Estimated by a model fitted to DFT

With estimated r²SCAN+rVV10, we obtain for hexagonal Co (0001) on top of NbSi₂ (0001) a work of separation of 4.27 J/m². Calculations on I41/amd Mo2N(001) on R-3m Ti8C5(01-12) with estimated r²SCAN+rVV10 yield a work of separation of 5.05 J/m².